Properties predicted by machine learning for possibly hypothetical materials

## MgS/In0.1875Al0.125Ga0.6875As0.0625P0.9375, (110) orientation, at the in-plane lattice constant of In0.25Ga0.75As
ML-HSE06+SOC results
remark: this method failed a lab check
E_c(second layer) - E_c(first layer): -0.47 eV

## lanthanum zirconate (Cmc21, no. 36)
ML-r2SCAN results
hole effective mass m_p*: 4.9 m_0

## scandium tribromide(0001) slab (P63/mmc, no. 194)
ML-r²SCAN+rVV10 results
ionization energy: 7.16 eV

## CaF2(110) (fluorite structure) with a Ga(010) overlayer
ML-r²SCAN+rVV10 results
remark: this method failed a lab check
work of separation: 0.37 J/m^2